Surrogate-model predictions

| Formula | Method | Remark | Work of separation [J/m²] |
|---|---|---|---|
| Fm-3m Xe(111) deposited on P-3m1 ZrS<sub>2</sub>(0001) | ML-predicted r²SCAN+rVV10 | - | 0.15 |
| Fddd TiGe<sub>2</sub>(001) deposited on P6<sub>3</sub>/mmc Hf(0001) | ML-predicted r²SCAN+rVV10 | - | 3.8 |
| P4<sub>2</sub>/mnm RuO<sub>2</sub>(110) deposited on Fmmm Cs<sub>2</sub>P<sub>3</sub>(111) | ML-predicted r²SCAN+rVV10 | this method failed a lab check: work of separation | 0.85 |
| P6/mmm HfB2(10-11) on Pnma TiB(210) | ML-predicted r²SCAN+rVV10 | - | 4.1 |
| Fd-3m PrMg2(111) on Fm-3m Pt(111) | ML-predicted r²SCAN+rVV10 | - | 4.33 |
| R-3m Sr<sub>3</sub>V<sub>2</sub>O<sub>8</sub>(01-12) deposited on P4<sub>2</sub>/nmc ZrO<sub>2</sub>(001) | ML-predicted r²SCAN+rVV10 | - | 0.98 |
| Imm2 Cu<sub>2</sub>SnTe<sub>3</sub>(101) deposited on P6<sub>3</sub>/mmc Ti(0001) | ML-predicted r²SCAN+rVV10 | - | 2.85 |
| P21/c Ca3WO6(010) on Fm-3m Rb2Se(110) | ML-predicted r²SCAN+rVV10 | - | 1.14 |
| Im-3m W(110) deposited on Pnma LaYO<sub>3</sub>(100) | ML-predicted r²SCAN+rVV10 | this method failed a lab check: work of separation | 1.92 |
| P6/mmm NdGa<sub>2</sub>(10-11) deposited on Im-3m Na(110) | ML-predicted r²SCAN+rVV10 | - | 1.11 |
| P63/mmc Ti(0001) on R-3c InF3(01-12) | ML-predicted r²SCAN+rVV10 | this method failed a lab check: work of separation | 4.39 |
| Pa-3 MgSe<sub>2</sub>(110) deposited on R-3m RbNdS<sub>2</sub>(10-14) | ML-predicted r²SCAN+rVV10 | - | 0.55 |
| P6/mmm MgB<sub>2</sub>(10-11) deposited on P6/mmm TiB<sub>2</sub>(10-12) | ML-predicted r²SCAN+rVV10 | - | 3.03 |
| P4/mmm CuAu(110) deposited on P-3m1 BaMg<sub>2</sub>P<sub>2</sub>(10-11) | ML-predicted r²SCAN+rVV10 | this method failed a lab check: work of separation | 1.28 |
| P6<sub>3</sub>/mmc Ru(0001) deposited on Pm-3m SmRh(100) | ML-predicted r²SCAN+rVV10 | - | 4.33 |
| C2/m NbAs<sub>2</sub>(10-1) deposited on I4<sub>1</sub>md TaAs(001) | ML-predicted r²SCAN+rVV10 | - | 3.14 |
| Fm-3m LaTe(100) deposited on Fm-3m YSe(100) | ML-predicted r²SCAN+rVV10 | - | 0.58 |
| P6<sub>3</sub>/mmc Sr(10-11) deposited on Fm-3m Pt(111) | ML-predicted r²SCAN+rVV10 | - | 3.08 |
| P6<sub>3</sub>/mmc Ta<sub>2</sub>GaC(0001) deposited on Fm-3m RbI(110) | ML-predicted r²SCAN+rVV10 | this method failed a lab check: work of separation | 0.52 |
| Pm-3m Ti3AlC(100) on P6/mmm LaZn5(10-10) | ML-predicted r²SCAN+rVV10 | - | 2.68 |
| P-3m1 Ni2In3(0001) on P21/m ZrSe3(001) | ML-predicted r²SCAN+rVV10 | this method failed a lab check: work of separation | 0.78 |
| P-6m2 TaN(11-20) deposited on Pm-3m Ni<sub>3</sub>Si(111) | ML-predicted r²SCAN+rVV10 | - | 3.87 |
| Cmcm ScGe(111) deposited on Fm-3m TiC(100) | ML-predicted r²SCAN+rVV10 | - | 1.79 |
| I4/mcm V5Si3(100) on I4/mmm Sr4P2O(001) | ML-predicted r²SCAN+rVV10 | this method failed a lab check: work of separation | 2 |
| Pm-3m YbPd(110) deposited on P6<sub>3</sub>mc CdS(11-20) | ML-predicted r²SCAN+rVV10 | this method failed a lab check: work of separation | 1.51 |
| I4/mcm V5Si3(110) on Pm-3m ErMg(110) | ML-predicted r²SCAN+rVV10 | - | 3.05 |
| Fm-3m Co<sub>2</sub>MnAl(100) deposited on P4/mmm FePt(100) | ML-predicted r²SCAN+rVV10 | - | 5.33 |
| Pb(001) on O-ended PtCoO2(0001) (delafossite structure) | ML-predicted r²SCAN+rVV10 | this method has passed no lab check, and failed one on pairs that react | 2.27 |
| P6<sub>3</sub>/mmc Nb<sub>2</sub>GaC(10-10) deposited on Fm-3m ZrN(100) | ML-predicted r²SCAN+rVV10 | - | 2.74 |
| C2 Ni<sub>5</sub>Ge<sub>3</sub>(100) deposited on F-43m ZnS(110) | ML-predicted r²SCAN+rVV10 | this method failed a lab check: work of separation | 1.26 |
| F-43m CdS(110) deposited on Cmcm Sr<sub>3</sub>Sn<sub>2</sub>O<sub>7</sub>(100) | ML-predicted r²SCAN+rVV10 | - | 0.61 |
| Pm-3m TbZn(110) on P63/mcm Ti5Si3(10-10) | ML-predicted r²SCAN+rVV10 | - | 3.1 |